Estimates, from a fitted model

# ML-estimated phonon thermal conductivity [W/(m K)]; ML-estimated Debye temperature Θ_D [kelvin]
ScCuP = 5.9, 445
Sn0.07Ca0.93S = 6.3, 414
CrFeC2 = 20.3, 716
Ir0.8836Pt0.0564Ru4Sb12.08 = 2.72, 277
CuOs0.04Pt1.96S4 = 10.7, 259
NbRu2Sn = 5.4, 371